compound & space group & functional & predicted bandgap [eV] \\
\hline
CoSn(AcO3)2 & #215 & ML-HSE06 & 3.8 \\
Mg4Y3F17 & #1 & ML-HSE06 & 9.4 \\
AgCrTiS4 & P2 & ML-HSE06 & 1.1 \\
KBaHfTaO6 & F-43m & ML-DD-RSH-CAM with spin-orbit coupling & 5.5 \\